According to ML-r²SCAN, LiLuF4 (P21/c, monoclinic) (T = 300 K) has a κ_L (isotopically pure) of 2.62 W/m·K.
According to ML-r²SCAN+U, FeSc2SnO6 (P1, triclinic) (T = 300 K) has a κ_L (isotopically pure) of 8.6 W/m·K.
According to ML-r²SCAN, Sr2AlTaO6 (P21/c, monoclinic) (T = 300 K) has a κ_L (isotopically pure) of 4.9 W/m·K.
At the ML-r²SCAN+rVV10 level, Ra4Bi2Se (Pm-3n) shows a mean κ_lat at room temperature with no phonon–isotope scattering (r2SCAN phonon BTE) of 0.76 W/m·K.
At the ML-r²SCAN level, K2SrCdP2 (Pmc21, orthorhombic) (temperature: 300) shows a mean κ_lat at room temperature with no phonon–isotope scattering (r2SCAN phonon BTE) of 1.36 W/m·K.
At the ML-r²SCAN+U level, FeSn(BO3)2 (P1) (at 300 K) shows a κ_L (isotopically pure) of 11.9 W/m·K.
At the ML-r²SCAN level, Ca2CuFeO3S (P4/nmm) (at 300 K) shows a κ_L (isotopically pure) of 2.38 W/m·K.
At the ML-r²SCAN level, Na6SrSiSn2O10 (C2/c, monoclinic) (T = 300 K) shows a κ_L (isotopically pure) of 2.26 W/m·K.